Values estimated by a neural network for known or invented materials (not simulated directly):

We ran ML-r²SCAN on Ca<sub>2</sub>YO<sub>4</sub> (Pbam, no. 55) and found that its formation energy from the elements is -3.19 eV/atom.
When orthorhombic Sr6SmIn7O18 (Ibam) is calculated with ML-r²SCAN, the formation energy from the elements is -2.43 eV/atom.
We ran ML-r²SCAN on SrMg<sub>2</sub>O<sub>3</sub> (Immm, no. 71) and found that its formation energy from the elements is -2.91 eV/atom.
When Sr<sub>2</sub>Pd<sub>2</sub>Sb<sub>3</sub> (P4/nmm, no. 129) is calculated with ML-r²SCAN, the formation energy from the elements is -0.87 eV/atom.
When LiSrTa2O6(OH) (Ama2) is calculated with ML-r²SCAN, the formation energy from the elements is -2.84 eV/atom.
When CaHf<sub>2</sub>P<sub>3</sub> (P-3m1, no. 164) is calculated with ML-r²SCAN, the formation energy from the elements is -1.47 eV/atom.
We ran ML-HSE on AlRu(BO<sub>3</sub>)<sub>2</sub> (R-3, no. 148) and found that its formation energy from the elements is -2.26 eV/atom.
When SbPb7O3F13 (P-1) is calculated with ML-r2SCAN+rVV10, the formation energy from the elements is -2.37 eV/atom.
When Ca3TeH16C26 (Cmcm) is calculated with ML-r2SCAN+rVV10, the formation energy from the elements is -0.15 eV/atom.
We ran ML-r²SCAN on La5Ga6Bi9O30 (I-4m2) and found that its formation energy from the elements is -2.13 eV/atom.
When Y<sub>3</sub>Ni<sub>4</sub>Zn<sub>2</sub> (C2/m, no. 12) is calculated with ML-r²SCAN, the formation energy from the elements is -0.39 eV/atom.
When Co<sub>2</sub>Ni<sub>2</sub>Cu (R3m, no. 160) is calculated with ML-r²SCAN, the formation energy from the elements is 0.04 eV/atom.